Task: estimate the ML-r2SCAN result for chromium dissolved at low concentration in body-centered cubic zinc.
Answer: ΔH_sol (elemental solute reference) 0.34 eV